Sr₆Pd₁₃Zn₄ (Im-3m) by ML-r²SCAN => phonon-limited resistivity at 300 K 17 μΩ cm